According to ML-r2SCAN+rVV10, BL CrTe2 (remark: this method failed a lab check) has a work of separation W_sep of 0.509 J/m². At the ML-r2SCAN+rVV10 level, BL CrSeCl (remark: this method failed a lab check) shows a work of separation W_sep of 0.241 J/m². According to ML-r2SCAN+rVV10, BL ZrFe2Te2 (remark: this method failed a lab check) has a work of separation W_sep of 0.365 J/m². At the ML-r2SCAN+rVV10 level, bilayer SnBi2S4 (remark: this method failed a lab check) shows a work of separation W_sep of 0.280 J/m². At the ML-r2SCAN+rVV10 level, bilayer AgCSO3F3 (remark: this method failed a lab check) shows a work of separation W_sep of 0.147 J/m². According to ML-r2SCAN+rVV10, BL VCl4 (remark: this method failed a lab check) has a work of separation W_sep of 0.195 J/m². At the ML-r2SCAN+rVV10 level, bilayer Sn2Bi2S5 (remark: this method failed a lab check) shows a work of separation W_sep of 0.293 J/m². At the ML-r2SCAN+rVV10 level, bilayer Nb2PdSe6 (remark: this method failed a lab check) shows a work of separation W_sep of 0.355 J/m². According to ML-r2SCAN+rVV10, BL TaCoSe3 (remark: this method failed a lab check) has a work of separation W_sep of 0.323 J/m². At the ML-r2SCAN+rVV10 level, BL BiOsTe4 (remark: this method failed a lab check) shows a work of separation W_sep of 0.481 J/m². At the ML-r2SCAN+rVV10 level, BL Ta2SiS4 (remark: this method failed a lab check) shows a work of separation W_sep of 0.343 J/m². According to ML-r2SCAN+rVV10, BL IrO2 (remark: this method failed a lab check) has a work of separation W_sep of 0.449 J/m².